ML-r²SCAN predicts that a (201) slab of Li4Sn (space group C2/m) has a workfunction of 2.92 eV.
ML-r²SCAN gives a (11-20) slab of Y2Mn2Zn15 (space group R-3m) a workfunction of 4.16 eV.
ML-r²SCAN gives the (010) surface of NiAl3 (space group Pnma) a workfunction of 4.28 eV.
ML-r2SCAN+rVV10 predicts that the (20-1) surface of Zr8BeSi6 (space group P-1) has a workfunction of 3.87 eV.
ML-r2SCAN+rVV10 predicts that a (131) slab of Cr2Er3S6 (space group C2/m) has a workfunction of 3.52 eV.
ML-r²SCAN predicts that a (123) slab of ZrNb2B2 (space group Immm) has a workfunction of 3.97 eV.
ML-r²SCAN gives the (22-41) surface of NbGeH (space group P-6m2) a workfunction of 4.24 eV.
ML-r2SCAN+rVV10 gives a (010) slab of MnPd2Au3 (space group Fddd) a workfunction of 5.00 eV.
ML-PBEsol predicts that a (131) slab of LaPt3Au9 (space group C2/m) has a workfunction of 4.86 eV.
ML-r²SCAN gives a (10-13) slab of Ti7NbN8 (space group P63/mmc) a workfunction of 3.58 eV.
ML-PBEsol predicts that a (001) slab of LuTiC (space group P42/mmc) has a workfunction of 3.01 eV.
ML-r²SCAN gives a (001) slab of Ti4AuZn5 (space group C2/m) a workfunction of 4.28 eV.